Predictions of a model fitted to DFT for possibly hypothetical materials (not calculations)

Ni3Zn2As (R-3m, #166) by ML-r2SCAN → E_form -0.18 eV/atom
InAs(100) covered by BaSi by ML-r2SCAN → interface energy -0.82 J/m2
a-Si-Ca-B-Bi-O (cation ratio Si:Ca:B:Bi = 63:17:11:9) by ML-r²SCAN with HSE06's shift (remark: a learned potential made the glass; this method failed a lab check) → predicted Tauc gap 5.31 eV
BeHg2CdS4 (I-42m, #121) by ML-r²SCAN+rVV10 → modulus of rigidity 21.1 GPa
VIn4SiTe3IrPb (I4/mcm, #140), neutral indium monovacancy, In-rich by ML-r²SCAN+rVV10 → formation energy E_f 1.37 eV
Cs2TiI6 (Fm-3m), (110) surface by ML-r²SCAN+rVV10 → specific surface energy 0.19 J/m2
Sr2HfS4 (Pbca, #61) by ML-r²SCANh (remark: without LO-TO splitting) → highest-frequency Γ mode without LO–TO splitting 392 cm⁻¹
In0.4375Al0.375Ga0.1875As/ZnSTe (75% Te) heterojunction, (001) orientation, at the in-plane lattice constant of GaAs by ML-HSE06+SOC (remark: this method failed a lab check) → hole barrier from In0.4375Al0.375Ga0.1875As into ZnS0.25Te0.75 -0.09 eV
In0.6875Ga0.3125As0.8125P0.1875/In0.1875Ga0.8125As0.75Sb0.25 heterojunction, (001) orientation, at the in-plane lattice constant of GaAs by ML-HSE06+SOC (remark: this method failed a lab check) → electron barrier from In0.6875Ga0.3125As0.8125P0.1875 into In0.1875Ga0.8125As0.75Sb0.25 0.31 eV
Pt(111)/layered boron nitride-type BN(0001) stack by ML-r²SCAN+rVV10 with HSE06 band edges → ΦBn 4.15 eV
UTiIn6C6(100) surface (Pmma, #51) by ML-r2SCAN → specific surface energy 0.49 J/m2
FeAsO4(010) surface (Cmcm, #63), from the bulk band edges by ML-HSE06 → valence band maximum below the vacuum level 9.83 eV